Estimated by a model fitted to DFT

Ag replacing Hf next to Y replacing Hf in monoclinic hafnia (space group No. 14) was studied in ML-estimated DFT-HSE06 (remark: shallow levels aren't counted), where its E_CBM - E(3−/4−) equals 3.37 eV.